Calculated results with some random noise added

Compound	Symmetry	System	Method	Remark	Result
orthorhombic disilicon dinitride oxide	Cmc21	migration of the aluminum interstitial, orthorhombic, charge state +3	approximate hybrid DFT (HSE06)	-	migration energy barrier along the [0 0 1] direction 0.74 eV
hexagonal tungsten disulphide	P63/mmc	migration of the titanium interstitial, bulk 2H, charge state +2, unpaired electrons: 2	approximate hybrid DFT (HSE06)	r2SCAN's barrier changed by -0.15 eV from the smaller supercell to the larger, so it may not be converged in the cell's size	migration barrier in the (0 0 1) plane 1.37 eV
zinc-blende GaAs	F-43m	In on Ga's site next to a vacancy of As	approximate hybrid DFT (HSE06)	v_As can rearrange into a lower defect	pairing energy (energy cost of separating the pair) for (In_Ga-Vac_As)• formed from In_Ga× + Vac_As• 0.57 eV
2H-aluminum nitride	-	C_N-Be_Al associate	approximate hybrid DFT (HSE06)	-	pairing energy (energy cost of separating the pair) for neutral defects 0.98 eV
wurtzite GaN	P63mc	Be on Ga's site next to P on N's site	approximate hybrid DFT (HSE06)	Be_Ga–P_N can rearrange into a lower defect	pairing energy (energy cost of separating the pair) for (Be_Ga-P_N)′ formed from Be_Ga′ + P_N× 0.67 eV
monoclinic HZO	Pc	Si_Hf-N_O associate, chemically ordered alloy	approximate hybrid DFT (HSE06)	-	pairing energy (energy cost of separating the pair) for (N_O-Si_Hf)•• formed from N_O•• + Si_Hf× 1.36 eV
monoclinic aluminum oxide	C2/m	diffusion of aluminum-site calcium via aluminum vacancies, θ-phase, charge state -4	approximate DFT (r2SCAN)	r2SCAN's barrier changed by +0.33 eV from the smaller supercell to the larger, so it may not be converged in the cell's size	migration energy barrier along the [0 1 0] direction 3.45 eV
monoclinic IGZO	P2/m	Vac_Ga-Hf_In associate, chemically ordered alloy	approximate hybrid DFT (HSE06)	Hf_In–v_Ga(+3) can rearrange into a lower defect; the host may rearrange around Hf_In–v_Ga(+3); Hf_In–v_Ga(+2) can rearrange into a lower defect; the host may rearrange around Hf_In–v_Ga(+2); Hf_In–v_Ga can rearrange into a lower defect	trap level Et − Ev (3+/2+) 0.09 eV
monoclinic hafnia	-	Y_Hf-Lu_Hf associate	approximate hybrid DFT (HSE06)	the host may rearrange around Lu_Hf–Y_Hf(+1)	trap level Et − Ev (+/0) -0.13 eV
B4 zinc(II) oxide	-	Cl_O-Ag_Zn associate	approximate hybrid DFT (HSE06)	-	pairing energy (energy cost of separating the pair) for neutral defects 2.22 eV
monoclinic zirconium dioxide	-	Ge_Zr-Cl_O associate	approximate hybrid DFT (HSE06)	-	pairing energy (energy cost of separating the pair) for neutral defects 1.74 eV
zinc-blende silicon carbide	-	Vac_Si-B_C associate	approximate hybrid DFT (HSE06)	B_C–v_Si(0) can rearrange into a lower defect; v_Si can rearrange into a lower defect	pairing energy (energy cost of separating the pair) for (B_C-Vac_Si)× formed from B_C× + Vac_Si× 2.14 eV
TiO2	P42/mnm	Ta migration by the interstitial mechanism, rutile, charge +5	approximate DFT (r2SCAN)	r2SCAN's barrier changed by -0.34 eV from the smaller supercell to the larger, so it may not be converged in the cell's size; In r2SCAN another form that isn't compact lies up to 0.2 eV below the one that the barrier counts from	migration barrier in the (0 0 1) plane 1.48 eV
hafnon (hafnium orthosilicate)	-	Si_Hf-Al_Si associate	approximate hybrid DFT (HSE06)	Al_Si–Si_Hf can rearrange into a lower defect	pairing energy (energy cost of separating the pair) for EF = Ev + Eg/2 -0.02 eV
diamond-cubic germanium	-	B_Ge-B_Ge associate	approximate hybrid DFT (HSE06)	-	pairing energy (energy cost of separating the pair) for (B_Ge-B_Ge)′′ formed from B_Ge′ + B_Ge′ -0.29 eV
In2O3	Ia-3	Pd migration by the interstitial mechanism, bixbyite, charge +2, unpaired electrons: 2	approximate DFT (r2SCAN)	The lowest form's or the saddle's largest moves, in the smaller cell and then in HSE06, add up to over 0.8 Å, so HSE06's value is less sure; If the spin changes on the way, to 0 unpaired electrons, the barrier in r2SCAN could be as low as 1.35 eV; If the spin changes on the way, to 0 unpaired electrons, the barrier in HSE06 could be as low as 1.25 eV	ΔEm for 3D migration 1.69 eV
beta-gallium(III) oxide	C2/m	Vac_Ga-Zn_Ga associate	approximate hybrid DFT (HSE06)	Zn_Ga–v_Ga(+1) can rearrange into a lower defect; the host may rearrange around Zn_Ga–v_Ga(+1); Zn_Ga–v_Ga can rearrange into a lower defect	trap level Et − Ev (+/0) 1.98 eV
cubic boron nitride	-	Be_B-Be_B associate	approximate hybrid DFT (HSE06)	a level of Be_B–Be_B(0) may be missing	trap depth Ec − Et (0/-) 5.79 eV
rhombohedral yttrium oxyfluoride	R-3m	migration of the hafnium interstitial, rhombohedral, charge state +2, unpaired electrons: 2	approximate DFT (r2SCAN)	If the spin changes on the way, to 0 unpaired electrons, the barrier in r2SCAN could be as low as 3.91 eV	migration barrier in the (0 0 1) plane 4.4 eV
silicon-I	-	Si_i-In_Si associate	approximate hybrid DFT (HSE06)	-	trap level Et − Ev (+/0) 1.59 eV
diamond (carbon)	-	Vac_C-Si_C associate	approximate hybrid DFT (HSE06)	-	trap level Et − Ev (-/2-) 2.26 eV
α-quartz silicon dioxide	P3221	Li_i-B_Si associate	approximate hybrid DFT (HSE06)	-	pairing energy (energy cost of separating the pair) for (B_Si-Li_i)× formed from B_Si′ + Li_i• 1.38 eV
cubic tantalum metal	Im-3m	diffusion of tantalum-site cobalt via tantalum vacancies, bcc	approximate DFT (r2SCAN)	-	ΔEm for 3D migration 1.58 eV
alpha-SnO	P4/nmm	Ga on Sn's site next to Na on Sn's site	approximate hybrid DFT (HSE06)	-	trap depth Ec − Et (0/2-) 0.24 eV